Rough figures, taken from calculations and perturbed at random

formula  space group  case  theory  remark  result
hexagonal lanthanum(III) oxide  P-3m1  Ar interstitial migration, charge state 0  approximate r2SCAN  -  migration barrier within the (0 0 1) plane 1.03 eV
zinc-blende ZnTe  F-43m  diffusion of the P_Te-V_Te complex, charge state +1  approximate r2SCAN  -  energy barrier for three-dimensional migration 2.56 eV
fluorite-type calcium difluoride  Fm-3m  Ni interstitial migration, charge state +2, unpaired electrons: 2  approximate r2SCAN  -  energy barrier for three-dimensional migration 2.41 eV
anatase titanium(IV) oxide  I41/amd  diffusion of the Hf_Ti-V_Ti complex, charge state -4  approximate r2SCAN  The r2SCAN search in 216 sites also met a path whose top is at only about 2.3 eV  migration barrier within the (1 0 -1) plane 2.68 eV
4H-carborundum  P63mc  Cr interstitial migration, charge state +1, unpaired electrons: 1  approximate HSE06  If the spin changes on the way, to 3 unpaired electrons, the barrier in r2SCAN could be as low as 3.01 eV; If the spin changes on the way, to 3 unpaired electrons, the barrier in HSE06 could be as low as 3.01 eV; If the spin changes on the way, to 5 unpaired electrons, the barrier in r2SCAN in the smaller cell could be as low as 3.12 eV  migration barrier within the (0 0 1) plane 3.18 eV
zinc-blende gallium monophosphide  F-43m  C interstitial migration, charge state +2  approximate r2SCAN  -  energy barrier for three-dimensional migration 1.22 eV
LaAlO3  R-3c  Li migration by the interstitial mechanism, rhombohedral, charge +1  approximate r2SCAN  -  energy barrier for three-dimensional migration 0.52 eV
CdTe  F-43m  Ca migration by the interstitial mechanism, zinc-blende, charge +2  approximate r2SCAN  -  energy barrier for three-dimensional migration 1.05 eV
zircon-type ZrSiO4  I41/amd  Br interstitial migration, charge state -1  approximate r2SCAN  In r2SCAN a form with the displaced host atom further from the guest, or the host further rearranged, lies up to 1.1 eV below the lowest compact form  migration barrier along [0 0 1] 0.54 eV
zinc-blende boron monoarsenide  F-43m  Mn interstitial migration, charge state +1, unpaired electrons: 4  approximate HSE06  -  energy barrier for three-dimensional migration 1.76 eV
fcc gold  Fm-3m  diffusion of the Ga_Au-V_Au complex  approximate r2SCAN  -  energy barrier for three-dimensional migration 0.14 eV
bixbyite indium sesquioxide  Ia-3  Ar interstitial migration, charge state 0  approximate r2SCAN  -  energy barrier for three-dimensional migration 2.32 eV
tetragonal strontium titanium oxide  I4/mcm  S interstitial migration, charge state +2  approximate HSE06  -  energy barrier for three-dimensional migration 1.36 eV
GaAs  F-43m  Al migration by the interstitial mechanism, zinc-blende, charge +1  approximate HSE06  -  energy barrier for three-dimensional migration 1.65 eV
diamond-cubic elemental silicon  Fd-3m  Pt interstitial migration, charge state 0  approximate HSE06  -  energy barrier for three-dimensional migration 0.29 eV
hcp titanium  P63/mmc  diffusion of the In_Ti-V_Ti complex  approximate r2SCAN  -  migration barrier within the (0 0 1) plane 0.59 eV
corundum aluminium oxide  R-3c  Ta interstitial migration, charge state +2, unpaired electrons: 1  approximate HSE06  -  migration barrier along [0 0 1] 2.89 eV
diamond-cubic carbon  Fd-3m  diffusion of the Te_C-V_C complex, charge state 0  approximate r2SCAN  r2SCAN's barrier changed by -0.51 eV from the smaller supercell to the larger, so it may not be converged in the cell's size  energy barrier for three-dimensional migration 10.36 eV
monoclinic hafnium dioxide  P21/c  Br interstitial migration, charge state +1  approximate r2SCAN  -  migration barrier within the (1 0 0) plane 1.91 eV
YF3  Pnma  Ti migration by the interstitial mechanism, orthorhombic, charge +2, unpaired electrons: 2  approximate r2SCAN  -  migration barrier along [0 1 0] 1.32 eV
rock-salt zirconium(III) nitride  Fm-3m  diffusion of the C_N-V_N complex  approximate r2SCAN  -  energy barrier for three-dimensional migration 4.55 eV
rhombohedral yttrium oxide fluoride  R-3m  S interstitial migration, charge state +2  approximate r2SCAN  In r2SCAN a form with the displaced host atom further from the guest, or the host further rearranged, lies up to 0.6 eV below the lowest compact form; In r2SCAN the search met a form with two or more host atoms on other elements' sites, 2.3 eV under the path's top  migration barrier within the (0 0 1) plane 1.5 eV
SiO2  P3221  Mg migration by the interstitial mechanism, α-quartz, charge +2  approximate r2SCAN  -  migration barrier along [0 0 1] 0.18 eV
fcc aluminium  Fm-3m  diffusion of the Ru_Al-V_Al complex  approximate r2SCAN  -  energy barrier for three-dimensional migration 2.61 eV